# Surrogate-model predictions for materials that may not exist

ML-r²SCAN+rVV10 with HSE06 band edges run on Pm-3m ZrRu(110) deposited on F-43m ZnTe(110) (remark: this method failed a lab check) finished: E_c − E_F at the interface = 0.7 eV
ML-r²SCAN+rVV10 with HSE06 band edges run on Fm-3m VH2(111) deposited on R-3 MgPdF6(01-12) (remark: this method failed a lab check) finished: E_c − E_F at the interface = 1.0 eV
ML-r²SCAN+rVV10 with HSE06 band edges run on Fm-3m TiN(100) deposited on Fm-3m Li2O(111) (remark: this method failed a lab check) finished: E_c − E_F at the interface = 2.9 eV
ML-r²SCAN+rVV10 with HSE06 band edges run on Fm-3m Fe3Si(110) deposited on Fm-3m SrSe(100) (remark: this method failed a lab check) finished: E_c − E_F at the interface = 0.7 eV